To the reader: each result here is what a machine-learned model estimates the named functional would give, not a calculation or measurement. Some random noise has been added.

The ML-estimated HSE06 functional places the binding energy for a pair of adjacent defects in C comprising a single S atom replacing C and the Zn_i defect (remark: all defects neutral) at 0.95 eV.
The ML-estimated HSE06 functional places the pair binding energy for Se on the O sublattice and the Cr-on-Ti substitution in adjacent positions in the TiO2 (I41/amd) lattice (remark: all defects neutral) at 0.7 eV.
The ML-estimated HSE06 data give the neutral complex binding energy for the 1NN complex of a single S interstitial with one N atom in an interstitial position in ZrO2 as about 2.21 eV.
Modelling substitutional Re on the Ga site as a nearest neighbour of one Te atom in place of a host As atom in GaAs (F-43m) with ML-estimated HSE06, one finds that the pair dissociation energy (energy needed to split the neutral pair into isolated neutral defects) is 0.2 eV.
Our ML-estimated HSE06 estimate of the binding energy (drop in energy from two distant neutral defects to one neutral pair) for the 1NN complex of one Cu atom in place of a host W atom with the H-on-S substitution in monolayer WS2 is about 2.1 eV.
Within the ML-estimated HSE06 approximation, the defect-pair binding energy for ZrSiO4 containing one Y atom in place of a host Zr atom and Ca on the Si sublattice as nearest neighbours (remark: all defects neutral) takes the value 0.3 eV.
Within ML-estimated HSE06, the binding energy (drop in energy from two distant neutral defects to one neutral pair) for the nearest-neighbour pair of Bi substituting for O and a single Ti interstitial in TiO2 (I41/amd) comes to 1.8 eV.
The entry for the C-on-Ca substitution directly beside the Ca vacancy in fluorite CaF2 records the ML-estimated HSE06 defect-pair binding energy (all species neutral, positive for attraction) as 7.03 eV.
